Machine-learning estimates for materials that may not exist (not first-principles results):

## Ba$_{2}$RhIrGa$_{6}$ [R$\bar{3}$m]
ML-r²SCAN results
bulk over shear modulus: 2.08

## SrYF$_{3}$O$_{7}$ [Cmm2]
ML-HSE06 results
predicted least direct gap: 3.81 eV

## YIn on InAlAs2(001)
ML-r²SCAN with HSE06 band edges results
remark: this method failed a lab check
hole barrier: 1.20 eV

## LiNbO$_{3}$ [P4/mbm]
ML-r²SCAN shifted to the HSE06 gap results
onset of direct absorption at 1 per μm: 3.83 eV